1. Ge₂H₅KN₃O₃PS₂ in P1̄: ML-r2SCAN and r2SCAN+rVV10 electronic contribution to the dielectric constant 3.04
2. Cs₄Al₈Sb₃Te₈As in P1: ML-r2SCAN meta-GGA ion-clamped dielectric constant (r²SCAN) 6.30